1. CuGa3As2F2 (P-4m2, #115), native Cu interstitial: an ML model of the study of a defect (r2SCAN+rVV10, against HSE06's band edges) (remark: further charges may be stable) defect's formation energy in mid-gap, under the growth that favours it 1.0 eV
2. Bi (R-3m), dilute Ti solute: ML-r2SCAN+rVV10 heat of solution from its element 1.4 eV
3. CaRh2Se4 (C2/m, #12): ML-r2SCAN meta-GGA predicted band gap 0.6 eV
4. Ca3Pd4Ga4 (I-43m): ML-r2SCAN meta-GGA shear modulus 28 GPa